A fitted model's guesses for materials that may not exist (not calculations):

## KLiMnO2 in No. 12
ML-r2SCAN+U results
modulus of rigidity (G): 28.4 GPa

## interface between a-N0.7Si0.3O1.65 and monolayer MoS2
ML-r2SCAN with hybrid band edges results
remark: a learned potential made the glass; this method failed a lab check
CBO (insulator relative to the semiconductor): 1.75 eV

## Ti3OsP4 in No. 47
ML-r²SCAN results
bulk modulus K: 170 GPa

## Ti-ended tetragonal perovskite-type PbTiO3(100)–W(110) interface
ML-r2SCAN+rVV10 results
remark: this method failed a lab check
ideal work of separation: 2.28 J/m²

## GdScO3 in No. 6
ML-r2SCAN+rVV10 results
electron effective mass m*: 4.8 m_0

## H in Pt at 550 K
ML-r²SCAN results
free energy of grain boundary segregation: -0.14 eV

## PbGe2Bi in No. 139
ML-r2SCAN+rVV10 results
Drude plasma frequency: 7.91 eV

## Hf2TcRe in Fm-3m, (110) surface
ML-r²SCAN results
work function φ: 4.49 eV

## CrFeCoSnRh12 in R-3m
ML-r²SCAN results
bulk modulus K: 238 GPa

## α-ZnAl2S4, V_S, in the growth that favours it most
ML-r2SCAN with HSE06 band edges results
remark: further charges may be stable
formation energy with the Fermi level at midgap: 1.31 eV

## MoSeS in No. 186, (0001) face
ML-r2SCAN+rVV10 results
surface formation energy: 0.19 J/m²

## Zr5V3Mo2C4N6 in No. 156
ML-r²SCAN results
remark: without LO-TO splitting
highest-frequency Γ mode without LO–TO splitting: 720 cm⁻¹